C14H17NO3 (No. 9); ML-DFT-HSE06; below-gap reflectance: 0.0570
intermetallic Ta3Zn12Ni5Pd10 (No. 15); ML-DFT-r2SCAN; mass per unit volume: 10.9 g/cm³
lithium tantalum oxide (Li5TaO5) (No. 15); ML-DFT-r2SCAN; index of refraction: 1.78
TaInNi3O9 (P42/mnm); ML-DFT-r2SCAN; T_MFA: 377 K
8H hexagonal perovskite Ba2CrO6Ta; ML-r2SCAN+U; vibrational free energy at 200 K: 47.0 meV/atom
ZrVSi contact to 6H-SiC (0001); ML-r2SCAN with HSE06 band edges (remark: this method failed a lab check); EF − Ev at the interface: 1.97 eV
intermetallic Ti5Bi (No. 65); ML-DFT-r2SCAN; interband ε2 at 0.75 eV: 43.7
rhodium osmium boride (Rh2OsB2) (No. 8); ML-DFT-r2SCAN; interband ε2 at 5 eV: 10.8